{"compound": "amorphous Ge16Se35Sb38Te11", "method": "ML-r2SCAN+rVV10", "remark": "a learned potential made the glass", "formation energy [eV/atom]": -0.06}
{"compound": "amorphous Si69Fe21Ta10", "method": "ML-DFT (r2SCAN)", "remark": "a learned potential made the glass", "formation energy [eV/atom]": 0.03}
{"compound": "a-Al–H (63 at.% Al and 37 at.% H, 2.067 g/cc)", "method": "ML-r2SCAN+rVV10", "remark": "a learned potential made the glass", "formation energy [eV/atom]": 0.02}
{"compound": "amorphous aluminum magnesium silicon oxide (Mg/(Al+Mg+Si) = 0.14, Si/(Al+Mg+Si) = 0.04)", "method": "ML-r2SCAN+rVV10", "remark": "a learned potential made the glass", "formation energy [eV/atom]": -3.19}
{"compound": "a-SiZrON (28.8 at.% Si, 7.6 at.% Zr, 45.2 at.% O and 18.4 at.% N)", "method": "ML-r2SCAN+rVV10", "remark": "a learned potential made the glass", "formation energy [eV/atom]": -2.46}
{"compound": "amorphous tantalum zinc gallium oxide (Zn/(Ta+Zn+Ga) = 0.22, Ga/(Ta+Zn+Ga) = 0.22)", "method": "ML-r2SCAN+rVV10", "remark": "a learned potential made the glass", "formation energy [eV/atom]": -2.62}
{"compound": "a-Sb–Te–Se (12 at.% Sb, 79 at.% Te and 9 at.% Se)", "method": "ML-r2SCAN+rVV10", "remark": "a learned potential made the glass", "formation energy [eV/atom]": 0.07}
{"compound": "a-B–N–Te (45 at.% B, 46 at.% N and 9 at.% Te)", "method": "ML-DFT (r2SCAN)", "remark": "a learned potential made the glass", "formation energy [eV/atom]": -1.05}
{"compound": "a-ScSrON (31.8 at.% Sc, 15 at.% Sr, 34.6 at.% O and 18.6 at.% N)", "method": "ML-r2SCAN+rVV10", "remark": "a learned potential made the glass", "formation energy [eV/atom]": -2.81}
{"compound": "amorphous niobium titanium oxide (Ti/(Nb+Ti) = 0.34)", "method": "ML-r2SCAN+rVV10", "remark": "a learned potential made the glass", "formation energy [eV/atom]": -2.98}
{"compound": "amorphous zirconium tin gallium oxide (Sn/(Zr+Sn+Ga) = 0.29, Ga/(Zr+Sn+Ga) = 0.16)", "method": "ML-r2SCAN+rVV10", "remark": "a learned potential made the glass", "formation energy [eV/atom]": -2.85}
{"compound": "amorphous strontium titanium yttrium oxide (Ti/(Sr+Ti+Y) = 0.32, Y/(Sr+Ti+Y) = 0.24)", "method": "ML-r2SCAN+rVV10", "remark": "a learned potential made the glass", "formation energy [eV/atom]": -3.45}